# Output of a DFT surrogate

When Mn3Be on amorphous Al2O3 is calculated with ML-r2SCAN (remark: a learned potential made the glass), the unrelaxed work of separation is 2.3 J/m².
When a crystalline Nb₃W electrode on a-HfSiO₄, with 7 O/nm² at the interface is calculated with ML-r2SCAN (remark: a learned potential made the glass), the unrelaxed work of separation is 1.7 J/m².
We ran ML-r2SCAN on a Fe₃Cd electrode on a-ZrO₂, with 7 O/nm² at the interface (remark: a learned potential made the glass) and found that its unrelaxed work of separation is 2.4 J/m².
We ran ML-r2SCAN on a crystalline Ag₃Nb electrode on a-Al₂O₃ (remark: a learned potential made the glass) and found that its unrelaxed work of separation is 1.4 J/m².
When a crystalline W₃Ta electrode on a-SiO₂ is calculated with ML-r2SCAN (remark: a learned potential made the glass), the unrelaxed work of separation is 2.1 J/m².
We ran ML-r2SCAN on a Cr₃Zr electrode on a-ZrO₂ (remark: a learned potential made the glass) and found that its unrelaxed work of separation is 3.6 J/m².
We ran ML-r2SCAN on a V₃Pt electrode on a-HfO₂, with 4.5 O/nm² at the interface (remark: a learned potential made the glass) and found that its unrelaxed work of separation is 3.4 J/m².
When a crystalline Ni₃Ir electrode on a-HfSiO₄, with 7 O/nm² at the interface is calculated with ML-r2SCAN (remark: a learned potential made the glass), the unrelaxed work of separation is 1.1 J/m².